| Crystal | Symmetry | System | Method | ΔH<sub>sol</sub> (elemental solute reference) [eV] |
|---|---|---|---|---|
| Au | Fm-3m | dilute Sb solute | ML-r2SCAN meta-GGA | 0.6 |
| columbium (Nb) | Im-3m, no. 229 | isolated Rh impurity | ML-r2SCAN meta-GGA | -1.4 |
| α-elemental chromium | - | isolated Ag impurity | ML-r2SCAN meta-GGA | 1.9 |
| body-centered cubic elemental tantalum | - | isolated Pd impurity | ML-r2SCAN meta-GGA | -0.7 |